Estimated by a model fitted to DFT

crystal; space group; system; method; binding energy of the +1 complex [eV]
monoclinic HfO2; P21/c; C substituting for O immediately neighbouring Re occupying one Hf site; ML-predicted HSE06; 2.4